## Ni3Si on Ga2AsSb(001)
ML-r²SCAN results
specific interfacial energy: 1.11 J/m2

## Hf₅Si₃–BeTe(001) interface
ML-r²SCAN results
specific interfacial energy: 0.83 J/m2

## GdB₆–c-BN(001) interface
ML-r²SCAN results
specific interfacial energy: 3.76 J/m2

## HfGe₂–CdZnTe₂(110) interface
ML-r²SCAN results
specific interfacial energy: 0.63 J/m2

## RhSn on InAlAs2(001)
ML-r²SCAN results
specific interfacial energy: 0.88 J/m2

## NiSb–6H-SiC(0001̄) interface
ML-r²SCAN results
specific interfacial energy: 1.52 J/m2

## MoB–GaAs(001) interface
ML-r²SCAN results
specific interfacial energy: 1.99 J/m2

## Pd on GaP(001)
ML-r²SCAN results
specific interfacial energy: -1.42 J/m2

## NbZn3 on Ge(001)
ML-r²SCAN results
specific interfacial energy: 0.98 J/m2

## ScCu on AlAs(001)
ML-r²SCAN results
specific interfacial energy: -0.41 J/m2

## WC–GaN(0001) interface
ML-r²SCAN results
specific interfacial energy: 2.39 J/m2

## NbPd3 on H-terminated diamond(001)
ML-r²SCAN results
specific interfacial energy: 1.88 J/m2

## HfSi₂–GaAs(001) interface
ML-r²SCAN results
specific interfacial energy: 0.21 J/m2

## Ti₅Si₃–Cd₂SeTe(110) interface
ML-r²SCAN results
specific interfacial energy: 0.66 J/m2

## ZrSi₂–GaP(110) interface
ML-r²SCAN results
specific interfacial energy: 0.56 J/m2

## ZrMo₂–3C-SiC(001) interface
ML-r²SCAN results
specific interfacial energy: 1.59 J/m2

## RhSb–GaAs(001) interface
ML-r²SCAN results
specific interfacial energy: 0.88 J/m2

## Zn–α-Ga₂O₃(112̄0) interface
ML-r²SCAN results
specific interfacial energy: 0.48 J/m2

## V3Pd on CdS(000-1)
ML-r²SCAN results
specific interfacial energy: 0.08 J/m2

## RhSi–O-terminated diamond(001) interface
ML-r²SCAN results
specific interfacial energy: -1.10 J/m2

## TaC–Ge(001) interface
ML-r²SCAN results
specific interfacial energy: 1.48 J/m2

## TaSi₂–3C-SiC(110) interface
ML-r²SCAN results
specific interfacial energy: 2.87 J/m2

## YPb₂–Ga₂AsSb(001) interface
ML-r²SCAN results
specific interfacial energy: -0.21 J/m2

## ScPd₃–InAs(110) interface
ML-r²SCAN results
specific interfacial energy: 0.44 J/m2